# ML estimates

Crystal; Space group; Case; Method; Remark; Result
Ba₂Sr₆Ca; C2/m; -; ML-r2SCAN meta-GGA; -; estimated bandgap energy 0.0 eV
Sr₂GaRuO₆; C2/m; migration of the Ru vacancy, ion charge: 2, path: the easiest; ML-HSE06 on a learned potential's paths; -; migration barrier 3.1 eV
V₃Pd₂Pt₃; Immm; -; ML-r2SCAN meta-GGA; -; modulus of rigidity (G) 98 GPa
Ti₃Pt₅ contact on gallium nitride (0001̄); -; -; ML-r2SCAN meta-GGA; -; γ_int 1.5 J m-2
interface of CdSeTe (50% Te) with CdS₀.₁₈₇₅Se₀.₀₆₂₅Te₀.₇₅, pseudomorphic on InAs(001); -; -; ML-HSE06+SOC; this method failed a lab check; valence band discontinuity ΔE_v (positive if higher in CdSe₀.₅Te₀.₅) -0.2 eV
Ag₂PdF₄; I4/mmm; -; ML-r2SCANh; -; static ε_r 7
Ba2Cu2RhS5; C2/m; -; ML-r2SCAN meta-GGA; -; incompressibility 63 GPa
MoZr₁₆Ga₈Si₇; P4̄; -; ML-HSE06 hybrid DFT; -; estimated bandgap energy 0.0 eV
Au₃CoH₇; R3̄m; -; ML-r2SCAN+U; -; estimated bandgap energy 0.0 eV
LaZrGe₂; P2₁/m; -; ML-r2SCAN meta-GGA; -; average linear thermal expansivity at T = 300 K 10 ×10⁻⁶ K⁻¹
monolayer bismuth oxyiodide supported on vanadium nitride (100); -; -; ML-r2SCAN+rVV10; -; unrelaxed work of separation W_sep 0.4 J m-2
Cs₄KRb₃Ag₄S₁₂; P1̄; -; ML-r2SCAN+rVV10; -; effective mass of holes 5 m0
Zn₄Sb₂Te₃; P2₁2₁2; (110) slab; ML-r2SCAN+rVV10; -; ionisation energy 5.1 eV
BaLa₂ZnSe₅; Pca2₁; -; ML-r2SCAN+rVV10; -; estimated bandgap energy 1.3 eV
interface of K₀.₅Ag₀.₅NbO₃ with BiIn₀.₂₅Lu₀.₇₅O₃, pseudomorphic on NdGaO₃(001); -; -; an ML model of a dielectric-dependent hybrid+SOC; this method failed a lab check; conduction band discontinuity ΔE_c (positive if higher in BiIn₀.₂₅Lu₀.₇₅O₃) 1.8 eV
YAlSe2Cl2; Cc; -; ML-HSE06 hybrid DFT; -; estimated bandgap energy 3.7 eV